# Neural-network predictions

According to ML-r²SCAN+U, Sn2Ti3TeO12 (Cc) has an effective mass of holes of 4 m_0.
According to ML-r²SCAN+rVV10, KNa2PuCl6 (R3, #146) has an effective mass of holes of 48 m_0.
At the ML-r2SCAN meta-GGA level, LaGa3O6 (P21/c) shows an effective mass of holes of 5 m_0.
At the ML-r2SCAN meta-GGA level, LiCuF2 (R-3m) shows an effective mass of holes of 6 m_0.
According to ML-r2SCAN meta-GGA, Am2Zr2Ti2O11 (Pmm2, #25) has an effective mass of holes of 16 m_0.
According to ML-r²SCAN+rVV10, Cs2Zr(BO3)2 (Cmce, #64) has an effective mass of holes of 2.8 m_0.
At the ML-r²SCAN+rVV10 level, Sr6H24C15I2O12 (Pmc21, #26) shows an effective mass of holes of 4 m_0.
According to ML-HSE06 with spin-orbit coupling where it matters, averaged at 300 K, PbGeI4 (P2/m, #10) (carriers: holes) has an avg. mh* at the HSE06 level of 0.9 m_0.